Machine-learning estimates, not calculations

{"compound": "rutile stannic oxide", "system": "vacancy-mediated carbon diffusion on the oxygen sublattice, 2+ charge state", "method": "estimated r2SCAN", "migration barrier [eV]": 2.13}
{"compound": "rock salt magnesia", "system": "interstitial iodine diffusion, 1+ charge state", "method": "ML-estimated r2SCAN", "migration barrier [eV]": 1.74}
{"compound": "In2O3", "space_group": "Ia-3", "system": "Zn migration by the interstitial mechanism, bixbyite, charge 0", "method": "estimated r2SCAN", "migration barrier [eV]": 0.66}
{"compound": "zinc blende ZnSe", "system": "interstitial chromium diffusion, 3+ charge state", "method": "ML-predicted r2SCAN", "migration barrier [eV]": 1.19}
{"compound": "tetragonal zirconium oxide", "system": "vacancy-mediated tellurium diffusion on the oxygen sublattice, 2+ charge state", "method": "ML-estimated HSE06", "migration barrier [eV]": 2.43}
{"compound": "ordered zinc blende SiGe", "system": "interstitial vanadium diffusion, 3+ charge state", "method": "surrogate HSE06", "migration barrier [eV]": 1.49}
{"compound": "α-quartz germanium oxide", "system": "interstitial manganese diffusion, 1+ charge state", "method": "ML-r2SCAN", "migration barrier [eV]": 0.3}
{"compound": "zircon-type ZrSiO4", "system": "interstitial vanadium diffusion, 3+ charge state", "method": "estimated r2SCAN", "migration barrier [eV]": 0.63}
{"compound": "polar orthorhombic hafnium dioxide", "system": "interstitial nickel diffusion, 1+ charge state", "method": "estimated r2SCAN", "migration barrier [eV]": 1.71}
{"compound": "WSe2", "space_group": "P63/mmc", "system": "Si migration by the interstitial mechanism, bulk 2H, charge -2", "method": "ML-estimated HSE06", "migration barrier [eV]": 1.17}
{"compound": "4H-silicon carbide", "system": "interstitial tungsten diffusion, 3+ charge state", "method": "surrogate r2SCAN", "migration barrier [eV]": 2.38}
{"compound": "Mo", "space_group": "Im-3m", "system": "O migration by the vacancy mechanism, bcc, on Mo's site, paired with a vacancy of Mo", "method": "ML-r2SCAN", "migration barrier [eV]": 1.26}
{"compound": "zinc blende ZnTe", "system": "interstitial cobalt diffusion, neutral charge state", "method": "surrogate r2SCAN", "migration barrier [eV]": 0.34}
{"compound": "β-gallia", "system": "interstitial aluminum diffusion, 1+ charge state", "method": "ML-estimated HSE06", "migration barrier [eV]": 1.29}
{"compound": "zircon-type hafnium orthosilicate", "system": "interstitial molybdenum diffusion, 4+ charge state", "method": "ML-predicted r2SCAN", "migration barrier [eV]": 1.24}
{"compound": "TiO2", "space_group": "I41/amd", "system": "Cr migration by the interstitial mechanism, anatase, charge +6", "method": "ML-estimated r2SCAN", "migration barrier [eV]": 1.84}